Estimates from a network trained on simulations for materials that may not exist:

ML-r2SCAN, from the Fermi surface run on Nb2Zr2LaCa (#8) finished: mean plasma frequency = 2.6 eV
ML-r²SCAN run on orthorhombic TiCdO3 (#62), (100) slab finished: ionization energy = 6.7 eV